These calculated values have been blurred a little, so none is exact

formula, symmetry, system, method, remark, result
Al2O3, R-3c, "Mo migration by the interstitial mechanism, corundum, charge +3, unpaired electrons: 3", approximate r2SCAN, "1 of the search's elastic bands or relaxations gave no result, which could hide a lower path", migration energy (along [0 0 1]) 3.96 eV
4H-SiC, P63mc, extra O atom between lattice sites in the first coordination shell of a single O interstitial, approximate HSE06, O_i–O_i(+2) can rearrange into a lower defect, E(+2/0) − E_VBM 0.46 eV